Surrogate-model predictions

formula & symmetry & system & theory & remark & result \\
\hline
monoclinic HfO2 & - & complex of a Ba_Hf substitution and substitutional Na on the Hf sublattice & ML-HSE06 & shallow levels aren't counted & thermodynamic charge transition level (-1/-3) from the valence band 1.89 eV \\
wurtzite AlN & - & H_i defect and the Ta_Al substitutional defect on neighbouring sites & ML-predicted HSE06 & shallow levels aren't counted & +1/0 level relative to the VBM 4.31 eV \\
bixbyite In2O3 & - & Mo on In's site next to Y on In's site & ML-HSE06 & shallow levels aren't counted & ε(+2/+1) − E_V 2.36 eV \\
Ge-I & - & Te on Ge's site next to interstitial Ni & ML-HSE06 & shallow levels aren't counted & energy of the +2/+1 transition above the valence band top 0.68 eV \\
alpha-quartz SiO2 & P3221 & Sb-on-Si substitution immediately neighbouring substitutional Li on the Si site & estimated HSE06 & shallow levels aren't counted & 0/-1 level, VBM-referenced 3.17 eV \\
2H-MoS2 & - & C atom occupying a S site paired with a Na_i interstitial & ML-HSE06 & shallow levels aren't counted & ε(+1/0) − E_V 0.2 eV \\
beta-Ga2O3 & C2/m & C on O's site next to Se on O's site & ML-predicted HSE06 & shallow levels aren't counted & transition level above valence band (+6/+4) 0.94 eV \\
wurtzite GaN & - & potassium substituting for gallium next to manganese on the gallium site & ML-HSE06 & shallow levels aren't counted & ε(0/-1) referenced to the valence band edge 1.29 eV \\